These calculated values have been blurred a little, so none is exact

Formula; Space group; Case; Method; Result
ordered zinc-blende SiGe; -; Co_{i} migration, singly positive, unpaired electrons: 2; approximate HSE; barrier to long-range migration in three dimensions 1.3 eV
MgO; Fm-3m; Li on Mg's site next to a vacancy of Mg; approximate HSE; binding energy of the complex for neutral pair from neutral constituents (energy cost of separating the pair) 1.41 eV